compound & theory & remark & predicted Tauc gap [eV] \\
\hline
amorphous SiAlLiBOx (Si:Al:Li:B = 48:21:19:12) & ML-r2SCAN with HSE06's shift & a learned potential made the glass; this method failed a lab check & 6.9 \\
amorphous Si74Nb16Se10 oxide & ML-r2SCAN with HSE06's shift & a learned potential made the glass; this method failed a lab check & 4.8 \\
amorphous TiPbNbOx (Ti:Pb:Nb = 71:15:14) & ML-r2SCAN with HSE06's shift & a learned potential made the glass; this method failed a lab check & 3.8 \\
amorphous Si-Y-O-N (cation ratio Si:Y = 53:47, N/(N+O) = 0.59) & ML-r2SCAN with HSE06's shift & a learned potential made the glass; this method failed a lab check & 4.1 \\
amorphous Si-La-B-O-N (cation ratio Si:La:B = 42:40:18, N/(N+O) = 0.11) & ML-r2SCAN with HSE06's shift & a learned potential made the glass; this method failed a lab check & 5.4 \\
amorphous In–Sn–Ge–S (20 at.% In, 11 at.% Sn, 44 at.% Ge and 25 at.% S) & ML-r2SCAN with HSE06's shift & a learned potential made the glass; this method failed a lab check & 0.3 \\
amorphous Ga–Si–Se (15 at.% Ga, 21 at.% Si and 64 at.% Se) & ML-r2SCAN with HSE06's shift & a learned potential made the glass; this method failed a lab check & 2.2 \\
amorphous La-Hf-O-N (cation ratio La:Hf = 62:38, N/(N+O) = 0.26) & ML-r2SCAN with HSE06's shift & a learned potential made the glass; this method failed a lab check & 3.5 \\
amorphous Si–Te–Se (37 at.% Si, 44 at.% Te and 19 at.% Se) & ML-r2SCAN with HSE06's shift & a learned potential made the glass; this method failed a lab check & 1.5 \\
amorphous BLaAlTiOx (B:La:Al:Ti = 45:29:21:5) & ML-r2SCAN with HSE06's shift & a learned potential made the glass; this method failed a lab check & 4.8 \\
amorphous Hf–As–Te–Se (36 at.% Hf, 7 at.% As, 22 at.% Te and 35 at.% Se) & ML-r2SCAN with HSE06's shift & a learned potential made the glass; this method failed a lab check & 1.9 \\
amorphous Co46Sr43Nb11 oxide & ML-r2SCAN with HSE06's shift & a learned potential made the glass; this method failed a lab check & 4.1 \\
amorphous Hf46Zr28Nb26 oxide & ML-r2SCAN with HSE06's shift & a learned potential made the glass; this method failed a lab check & 4.4 \\
amorphous Hf85N7Mg8 oxynitride with 41% N & ML-r2SCAN with HSE06's shift & a learned potential made the glass; this method failed a lab check & 3.4 \\
amorphous In–Ge–Sb–Se (28 at.% In, 27 at.% Ge, 21 at.% Sb and 24 at.% Se) & ML-r2SCAN with HSE06's shift & a learned potential made the glass; this method failed a lab check & 0.3 \\
amorphous Ge–As–Se (12 at.% Ge, 50 at.% As and 38 at.% Se) & ML-r2SCAN with HSE06's shift & a learned potential made the glass; this method failed a lab check & 1.2 \\